Estimated by a model fitted to DFT

According to estimated HSE06, the In_C substitutional defect with interstitial C as its nearest neighbour in C (Fd-3m) (remark: shallow levels aren't counted) has a transition level above valence band (0/-1) of 2.65 eV. At the ML-HSE06 level, Sn on In's site next to interstitial In in CuAu-I ordered InGaAs2 (P-4m2) (an ordered alloy) (remark: shallow levels aren't counted) shows a +2/0 level relative to the VBM of 0.57 eV. According to ML-predicted r2SCAN, the 0 state of Mo interstitial in ZnTe (zinc-blende) has a long-range migration barrier of 0.9 eV. At the ML-estimated HSE06 level, a Fe atom at an interstitial site beside Sn in place of one Si atom in β-Si3N4 shows a neutral binding energy of 0.43 eV. At the ML-predicted HSE06 level, a complex of Nb at a Hf site and Ta replacing a Hf atom in monoclinic HfO2 shows a binding energy (positive if they attract) (Nb_Hf(-1) + Ta_Hf(+1) → Nb_Hf–Ta_Hf(0)) of 0.33 eV. At the ML-predicted HSE06 level, a single Ba atom replacing Al directly beside substitutional Cl on the O site in θ-Al2O3 shows a charge-neutral pair binding energy of 6.12 eV. According to ML-predicted HSE06, a complex of gallium replacing a titanium atom and phosphorus in place of one oxygen atom in rutile TiO2 has a defect-pair binding energy for Ga_Ti(-1) + P_O(-1) → Ga_Ti–P_O(-2) of 0.27 eV. According to surrogate HSE06, La on Ca's site next to interstitial Be in CaF2 (Fm-3m) (remark: shallow levels aren't counted) has a +3/+1 ionization level above the VBM of 5.92 eV. According to ML-estimated r2SCAN, Ga_int, q = -1 in La2O3 (P-3m1) (hexagonal) has a kinetic barrier to long-range diffusion of 0.82 eV. At the ML-HSE06 level, Mg on Zn's site next to interstitial Be in B4 ZnO shows a binding energy (positive if they attract) (Mg_Zn(0) + Be_i(+2) → Mg_Zn–Be_i(+2)) of 0.02 eV. According to ML-HSE06, Al on Hf's site next to a vacancy of Si in hafnon, HfSiO4 (remark: shallow levels aren't counted) has an energy of the -1/-2 transition above the valence band top of 2.61 eV. At the ML-predicted HSE06 level, a complex of substitutional Sc on the Si sublattice and an extra, interstitial H atom in 4H-SiC (P63mc) (remark: shallow levels aren't counted) shows a transition level above valence band (0/-2) of 2.62 eV. At the ML-estimated HSE06 level, Al at a Zr site next to Sr in place of one Hf atom in Hf0.5Zr0.5O2 in hafnia's polar orthorhombic form, with Hf and Zr in alternate (001) planes shows a binding energy for all-neutral constituents of 1.35 eV. According to ML-estimated HSE06, a Mg atom occupying a Zr site paired with Na substituting for Zr in monoclinic ZrO2 has a complex binding energy with E_F at the host's own trapped hole's level of 0.02 eV. According to ML-estimated HSE06, a carbon interstitial paired with a vanadium interstitial in GaN (remark: shallow levels aren't counted) has a transition level above valence band (0/-1) of 3 eV. According to ML-estimated HSE06, B replacing a Si atom next to N replacing a Si atom in SiGe, ordered as zinc blende (the real alloy is random) (remark: shallow levels aren't counted) has a ε(-1/-2) referenced to the valence band edge of 1.02 eV. At the estimated HSE06 level, a complex of one P atom in place of a host Ga atom and Mg on the Ga sublattice at nearest-neighbour separation in β-Ga2O3 (C2/m) shows a binding energy in the neutral charge state of 3.41 eV. According to ML-estimated HSE06, the nearest-neighbour configuration of substitutional C on the O site and one Mn atom in an interstitial position in orthorhombic Si2N2O has a binding energy, neutral complex from neutral partners of 3.49 eV. At the estimated r2SCAN level, Ta_i^+4 in In2O3 (Ia-3) (bixbyite) shows a rate-limiting migration barrier of 1.68 eV. According to ML-predicted HSE06, a single Na atom replacing Zn paired with one Ag atom in place of a host Zn atom at nearest-neighbour distance in cubic ZnS (remark: shallow levels aren't counted) has a transition level above valence band (-1/-2) of 1.17 eV. At the estimated HSE06 level, the N_O-Zn_Sc complex in bixbyite Sc2O3 shows a fixed-charge binding energy (q = +2) of 2.47 eV. At the ML-HSE06 level, C on B's site next to interstitial Fe in BN (F-43m) (remark: shallow levels aren't counted) shows a +1/0 thermodynamic level (from VBM) of 3.96 eV. According to ML-predicted HSE06, Ag on the Zn site next to P in place of one Ga atom in InGaZnO4 (P2/m) (an ordered alloy) has a binding energy evaluated at mid-gap of 0.89 eV. At the surrogate HSE06 level, diffusing Ni interstitials with charge +2 in MoS2 (bulk 2H) shows a migration barrier of 1.06 eV. According to estimated r2SCAN, the N_P-V_P pair in charge state +1 in zinc-blende GaP has a migration barrier of 2.78 eV. According to ML-predicted HSE06, the Sr_Ge-Cr_i pair in α-quartz GeO2 (P3121) has a defect-pair binding energy for Sr_Ge(-2) + Cr_i(+1) → Sr_Ge–Cr_i(-1) of 2.4 eV. At the surrogate HSE06 level, Ge on Si's site next to a vacancy of Si in diamond cubic Si (Fd-3m) shows a complex binding energy for total charge 0 of 0.43 eV. At the surrogate HSE06 level, an extra N atom between lattice sites in the first coordination shell of Zn on the Al sublattice in wurtzite AlN (P63mc) shows a binding energy with the Fermi level at the conduction band's bottom of -1.28 eV. According to ML-HSE06, a pair made of an interstitial vanadium atom and a nitrogen atom occupying an oxygen lattice site in alpha-quartz SiO2 (#154) has a pairing energy ((N_O–vanadium_i)^{0} formed from N_O^{1-} + vanadium_i^{1+}, energy released on pairing) of 2.09 eV. At the ML-estimated r2SCAN level, Ge substituting Cd and migrating via a Cd vacancy, q = -2 in CdTe (F-43m) (zinc-blende) shows a rate-limiting migration barrier of 1.52 eV. At the ML-predicted HSE06 level, interstitial lithium next to an oxygen interstitial in zinc-blende AlAs shows a binding energy of the neutral pair of 0.3 eV. At the ML-HSE06 level, the Ca_Sn-Re_Sn pair in rutile SnO2 (P42/mnm) (remark: shallow levels aren't counted) shows a ε(+2/+1) − E_V of 0.23 eV.